At the ML-r2SCAN+rVV10 level, the rutile-structured ZnF₂(110)–Pd(111) interface (remark: this method failed a lab check) shows an interfacial cleavage energy of 0.7 J m⁻².
At the ML-r2SCAN meta-GGA level, amorphous Si–Sr–Sc–Ti–O–N (22.4 at.% Si, 6.6 at.% Sr, 5.4 at.% Sc, 4.3 at.% Ti, 47.8 at.% O and 13.5 at.% N) (remark: a learned potential made the glass) shows a formation energy per atom of -2.7 eV atom⁻¹.
At the ML-HSE06 with spin–orbit coupling level, Hg0.5625Zn0.4375Se/Hg0.1875Mg0.8125Se on CdTe(001) (remark: this method failed a lab check) shows a conduction band step from Hg₀.₅₆₂₅Zn₀.₄₃₇₅Se to Hg₀.₁₈₇₅Mg₀.₈₁₂₅Se of 1.1 eV.
According to ML-r2SCAN+rVV10, VTaO₃F₄ (No. 156) has a bulk elastic modulus of 33 GPa.